{"compound": "amorphous N79Ni14Si7 oxide", "method": "ML-r2SCAN+rVV10", "remark": "a learned potential made the glass", "mass density (ρ) [g/cm³]": 3.38}
{"compound": "largely disordered RuZr on amorphous Al2O3", "method": "ML-r2SCAN", "remark": "a learned potential made the glass", "unrelaxed W_ad [J m⁻²]": 3.84}
{"compound": "non-crystalline Al0.57Ge0.43O0.875N0.56", "method": "ML-HSE06", "remark": "a learned potential made the glass", "estimated bandgap energy with band tails included [eV]": 3.71}
{"compound": "β-Al1.25In0.25Ga0.5O3/β-Al0.5In0.25Ga1.25O3 (substrate: β-Ga2O3(001))", "method": "an ML model of a dielectric-dependent hybrid with spin–orbit coupling", "remark": "this method failed a lab check", "valence band offset ΔE_v (positive if lower in β-Al0.5In0.25Ga1.25O3) [eV]": -0.28}
{"compound": "Co2 Nb1 Y2", "space_group": "C2/m, no. 12", "method": "ML-PBEsol with spin–orbit coupling", "intrinsic resistivity at 300 K [μΩ cm]": 98}
{"compound": "Ga2 Pt1 Zr2", "space_group": "P4/mbm, no. 127", "method": "ML-PBEsol", "intrinsic resistivity at 300 K [μΩ cm]": 59}
{"compound": "InAlAs (In content 56.25%)/Zn0.375Cd0.1875Mg0.4375S0.4375Se0.5625 (substrate: InP(001))", "method": "ML-HSE06 with spin–orbit coupling", "remark": "this method failed a lab check", "conduction band offset ΔE_c (positive if lower in In0.5625Al0.4375As) [eV]": 0.19}
{"compound": "Cs3Ta2Ni3S8", "space_group": "C2", "method": "ML-r2SCAN+rVV10", "hole effective mass [m_e]": 9.7}
{"compound": "non-crystalline Al34C66 (density 2.476 g/cm³)", "method": "ML-r2SCAN+rVV10", "remark": "a learned potential made the glass", "formation energy per atom [eV per atom]": 0.31}
{"compound": "KICl2", "space_group": "P21/c", "method": "ML-r2SCAN+rVV10", "effective mass of electrons [m_e]": 2.64}
{"compound": "Sb4Pd3Pt16", "space_group": "P4/mmm", "system": "(113) surface", "method": "ML-r2SCAN", "WF [eV]": 5.10}
{"compound": "Ga15 Mn2 Th2(0001) surface", "space_group": "R-3m, no. 166", "method": "ML-r2SCAN", "specific surface energy [J m⁻²]": 0.81}